Rough figures, taken from calculations and perturbed at random.

Q: What is the approximate HSE06 migration barrier (in all three dimensions) for interstitial Pt diffusion in GaAs (F-43m, zinc-blende, neutral)? A: 0.27 eV.
If you need the migration barrier (along [0 0 1]) for interstitial Zr diffusion in SnO2 (P4_2/mnm, rutile, +4 charge state), approximate HSE06 gives about 1.33 eV.
Result for interstitial Pt diffusion in BN (P6_3/mmc, hexagonal, neutral), approximate HSE06 level, migration barrier (within the (0 0 1) plane): 0.42 eV.
Note that the approximate HSE06 migration barrier (along [0 1 0]) for interstitial Cu diffusion in Ga2O3 (C2/m, β-phase, +1 charge state) is 0.06 eV.
Entry for interstitial Zr diffusion in Y2O3 (Ia-3, bixbyite, +2 charge state) (remark: If the spin changes on the way, to 2 unpaired electrons, the barrier in r2SCAN could be as low as 2.01 eV; If the spin changes on the way, to 2 unpaired electrons, the barrier in HSE06 could be as low as 1.94 eV): approximate r2SCAN migration barrier (in all three dimensions) = about 2.3 eV.
At the approximate HSE06 level, the migration barrier (within the (0 0 1) plane) for interstitial Na diffusion in La2O3 (P-3m1, hexagonal, +1 charge state) is about 1.74 eV.
Turning to interstitial Fe diffusion in InGaZnO4 (P2/m, ordered crystalline, +2 charge state, unpaired electrons: 4), the approximate r2SCAN migration barrier (along [0 1 0]) amounts to 0.38 eV.
The approximate r2SCAN value of the migration barrier (along [0 1 0]) for interstitial Zn diffusion in YF3 (Pnma, orthorhombic, +2 charge state) is about 1.1 eV.
Approximate r2SCAN puts the migration barrier (within the (0 0 1) plane) for interstitial P diffusion in YOF (R-3m, rhombohedral, +5 charge state) (remark: r2SCAN's barrier changed by -0.77 eV from the smaller supercell to the larger, so it may not be converged in the cell's size; In r2SCAN another form that isn't compact lies up to 0.1 eV below the one that the barrier counts from; In r2SCAN the search met a form with two or more host atoms on other elements' sites, 4.0 eV under the path's top; The r2SCAN search in 96 sites also met a path whose top is at only about 1.8 eV; The lowest form's or the saddle's largest moves, in the smaller cell and then in HSE06, add up to over 0.8 Å, so HSE06's value is less sure) at about 2.3 eV.
Checked the approximate HSE06 migration barrier (along [0 1 0]) for interstitial Ta diffusion in YF3 (Pnma, orthorhombic, +2 charge state, unpaired electrons: 1) and got about 1.74 eV.
Our approximate r2SCAN estimate of the migration barrier (along [0 1 0]) for interstitial H diffusion in Al2O3 (C2/m, θ-phase, +1 charge state) is 0.08 eV.
Within the approximate r2SCAN approximation, the migration barrier (in all three dimensions) for interstitial Ta diffusion in BAs (F-43m, zinc-blende, +1 charge state) takes the value about 3.2 eV.
We report the approximate r2SCAN migration barrier (within the (0 0 1) plane) for the C–vacancy pair moving on the O sublattice in LiTaO3 (R3c, rhombohedral, neutral) (remark: The lowest form's or the saddle's largest moves, in the smaller cell and then in HSE06, add up to over 0.8 Å, so HSE06's value is less sure) as 1.96 eV.
